At the ML-DFT-r2SCAN level, a (010)-oriented surface of Na2CuSn2O6 [C2/c, #15] shows an ionization potential of 4.80 eV.
At the ML-r2SCAN+U+rVV10 level, a (001)-oriented surface of LuCu3O6 [C2/m, #12] shows an ionization potential of 7.21 eV.
At the ML-DFT-r2SCAN level, a (010)-oriented surface of Ca7Si2NiO12 [Cmce, #64] shows an ionization potential of 3.49 eV.
According to ML-r2SCAN+rVV10, the (010) surface of Zn3ZrS5 [Pmn21] has an ionization potential of 6.25 eV.